Estimated by a model fitted to DFT

| formula | space group | case | functional | remark | result |
|---|---|---|---|---|---|
| Al2O3 | C2/m | Cr migration by the interstitial mechanism, θ-phase, charge +1 | ML-predicted DFT (r2SCAN) | - | migration barrier 0.43 eV |
| 2H-MoS2 | P63/mmc | C on Mo's site next to Si on Mo's site | ML-hybrid DFT (HSE06) | shallow levels aren't counted | transition level ε(-1/0) measured down from the CBM 1.21 eV |
| bixbyite scandium oxide | - | complex of C at an interstitial site and a Li dopant on a Sc site (C_i–Li_Sc) | ML-estimated hybrid DFT (HSE06) | shallow levels aren't counted | transition level ε(-2/-1) measured from the VBM 4 eV |
| monoclinic zirconia (ZrO2) | P21/c, monoclinic | interstitial Mn (Mn_i) diffusion, monoclinic, q = +4 | ML-estimated DFT (r2SCAN) | - | migration barrier 2.49 eV |
| monoclinic IGZO (InGaZnO4) | P2/m, monoclinic | complex of a Nb dopant on a Ga site and a Hf dopant on a Zn site (Nb_Ga–Hf_Zn), atomically ordered alloy | surrogate hybrid DFT (HSE06) | shallow levels aren't counted | transition level ε(+2/+4) measured from the VBM 2.84 eV |
| wurtzite gallium nitride | P63mc, hexagonal | complex of a Na dopant on a Ga site and a Ca dopant on a Ga site (Na_Ga–Ca_Ga) | ML-estimated hybrid DFT (HSE06) | shallow levels aren't counted | transition level ε(-1/0) measured down from the CBM 2.2 eV |
| 3C-silicon carbide | - | complex of an O dopant on a Si site and a Cr dopant on a Si site (O_Si–Cr_Si) | estimated hybrid DFT (HSE06) | - | pair binding energy (positive means attraction) for Cr_Si^× + O_Si^× → (Cr_Si-O_Si)^× 0.64 eV |
| cubic yttrium oxide | Ia-3, cubic | complex of a Sn dopant on an Y site and a N dopant on an O site (Sn_Y–N_O) | ML-predicted hybrid DFT (HSE06) | - | pair binding energy (positive means attraction) for N_O^•• + Sn_Y^• → (N_O-Sn_Y)^••• 0.37 eV |
| baddeleyite-type hafnium oxide | - | complex of the Hf vacancy and a Te dopant on an O site (V_Hf–Te_O) | surrogate hybrid DFT (HSE06) | - | pair binding energy (positive means attraction) for E_F at the CBM 2.17 eV |
| diamond cubic Si | Fd-3m | S on Si's site next to interstitial Ni | ML-hybrid DFT (HSE06) | - | pair binding energy (positive means attraction) for S_Si^•• + Ni_i^× → (S_Si-Ni_i)^•• 0.05 eV |
| HfSiO4 | I41/amd | I on O's site next to Y on Hf's site | ML-hybrid DFT (HSE06) | - | pair binding energy (positive means attraction) for E_F at the CBM -0.09 eV |
| diamond-cubic germanium | Fd-3m, cubic | complex of Te on a lattice site and S on a lattice site (Te_Ge–S_Ge) | ML-hybrid DFT (HSE06) | - | pair binding energy (positive means attraction) for neutral defects 1.67 eV |
| rhombohedral LaAlO3 | R-3c | B on La's site next to Si on Al's site | surrogate hybrid DFT (HSE06) | - | pair binding energy (positive means attraction) for B_La^•• + Si_Al^• → (B_La-Si_Al)^••• 0.05 eV |
| h-boron nitride | - | complex of a Lu dopant on a B site and a Be dopant on a B site (Lu_B–Be_B) | surrogate hybrid DFT (HSE06) | shallow levels aren't counted | transition level ε(-1/0) measured from the VBM 2.23 eV |
| TiSi2 | Fddd | Re migration by the vacancy mechanism, C54, on Si's site, paired with a vacancy of Si | surrogate DFT (r2SCAN) | - | migration barrier 2.22 eV |
| hexagonal zinc oxide (ZnO) | P63mc, hexagonal | Y–vacancy pair moving on the Zn sublattice, wurtzite, q = -1 | surrogate hybrid DFT (HSE06) | - | migration barrier 1.46 eV |